Learned estimates of DFT results for materials that may not exist

With ML-r2SCAN, we obtain for amorphous Zr0.65Al0.2Ba0.15O1.75 (remark: a learned potential made the glass) an εs of 18.4.

With ML-r2SCAN+rVV10, we obtain for the Cs2CuNaTe5(301) surface (space group #62) a surface formation energy of 0.30 J m⁻².

Calculations on Y6SO12 (space group #148) with ML-r2SCAN yield an enthalpy of formation of -3.38 eV atom⁻¹.

With ML-r2SCAN+rVV10 with HSE06 band edges, we obtain for the Ti(0001)/Sc2Si2O7(111) interface a Schottky barrier Φn of 1.60 eV.

With ML-r2SCAN, we obtain for Er4Mn3Ni13B4 (space group #38) a bulk elastic modulus of 158 GPa.

Calculations on La3Hf2GeSb2 (space group #127) with ML-PBEsol yield a predicted VBM–CBM gap of 0.00 eV.

With ML-r2SCAN, we obtain for BaAg7Al5 (space group Imm2) a predicted VBM–CBM gap of 0.00 eV.

With ML-r2SCAN with HSE06's shift, we obtain for amorphous Hf0.55Ge0.34Ta0.11O2.06 (remark: a learned potential made the glass; this method failed a lab check) a predicted optical band gap Eg from the Tauc plot of 5.12 eV.